Surrogate-model predictions

I4/mmm Pt2Si (100) on Pbcn Rh2S3 (100)
functional: ML-r2SCAN+rVV10
remark: this method failed a lab check: work of separation
ideal work of separation: 1.66 J/m2

I4/mmm Mn2Au (103) on I-42d CuGaSe2 (110)
functional: ML-r2SCAN+rVV10
remark: this method failed a lab check: work of separation
ideal work of separation: 1.51 J/m2

P4/mmm NbIr(110) on Cmcm BaPd(010)
functional: ML-r2SCAN+rVV10
ideal work of separation: 1.97 J/m2

Pm-3m ScRh3 (111) on Cmcm BaPdS2 (110)
functional: ML-r2SCAN+rVV10
remark: this method failed a lab check: work of separation
ideal work of separation: 1.85 J/m2

Ibam V6Si5(011) on Pm-3m Cu3Au(110)
functional: ML-r2SCAN+rVV10
ideal work of separation: 3.05 J/m2

Co (0001)–TiO2-terminated BaTiO3 (001) interface
functional: ML-r2SCAN+rVV10
remark: this method failed a lab check: a work of adhesion's change between two substrates
ideal work of separation: 1.76 J/m2

Fm-3m ZrC (100) on Cmcm La3TaO7 (110)
functional: ML-r2SCAN+rVV10
remark: this method failed a lab check: work of separation
ideal work of separation: 1.25 J/m2

P4_2/mnm IrO2 (100) on P6_3/mmc Na3P (10-10)
functional: ML-r2SCAN+rVV10
remark: this method failed a lab check: work of separation
ideal work of separation: 2.03 J/m2

Fm-3m Cu (110) on F-43m BeSe (100)
functional: ML-r2SCAN+rVV10
remark: this method failed a lab check: work of separation
ideal work of separation: 1.55 J/m2

P6_3/mcm Hf5Al3N (10-10) on Pm-3m ScPt (110)
functional: ML-r2SCAN+rVV10
ideal work of separation: 3.31 J/m2

P-3m1 TiTe2 (0001) on P4/mmm CoPt (100)
functional: ML-r2SCAN+rVV10
ideal work of separation: 1.49 J/m2

Fd-3m LuRh2 (110) on P6_3/mmc Ti2InN (0001)
functional: ML-r2SCAN+rVV10
ideal work of separation: 4.76 J/m2

Pa-3 PtAs2 (110) on C2/m SrBi2O4 (100)
functional: ML-r2SCAN+rVV10
ideal work of separation: 0.52 J/m2

I-4 Ni3P (110) on Pnnm PtGe2 (010)
functional: ML-r2SCAN+rVV10
ideal work of separation: 2.33 J/m2

Cmcm HfSi2(010) on Pnma IrGe(011)
functional: ML-r2SCAN+rVV10
ideal work of separation: 3.41 J/m2

P6/mmm ScB2 (10-11) on R-3m Bi2Te3 (0001)
functional: ML-r2SCAN+rVV10
remark: this method failed a lab check: work of separation
ideal work of separation: 0.91 J/m2

P4/nmm PbBrF(001) on Fm-3m PbS(100)
functional: ML-r2SCAN+rVV10
ideal work of separation: 0.38 J/m2

Cmcm HfGe2 (010) on P4_2/ncm AuBr (001)
functional: ML-r2SCAN+rVV10
remark: this method failed a lab check: work of separation
ideal work of separation: 0.75 J/m2

P63/mcm Y5Si3(10-10) on Pmn21 WTe2(001)
functional: ML-r2SCAN+rVV10
ideal work of separation: 1.49 J/m2

Pnma CaSc2O4 (001) on Pn-3m Ag2O (100)
functional: ML-r2SCAN+rVV10
ideal work of separation: 1.61 J/m2

Fm-3m Pd (111) on Pm-3m Sr3BiN (110)
functional: ML-r2SCAN+rVV10
remark: this method failed a lab check: work of separation
ideal work of separation: 1.52 J/m2

Pnma Co2Si (001) on Pnma SrH2 (100)
functional: ML-r2SCAN+rVV10
remark: this method failed a lab check: work of separation
ideal work of separation: 1.59 J/m2

P6_3/mmc Re (10-11) on I4/mmm Bi2O2Se (112)
functional: ML-r2SCAN+rVV10
remark: this method failed a lab check: work of separation
ideal work of separation: 2.25 J/m2

Cmcm Y3Ge4 (001) on P6/mmm AlB2 (0001)
functional: ML-r2SCAN+rVV10
ideal work of separation: 2.34 J/m2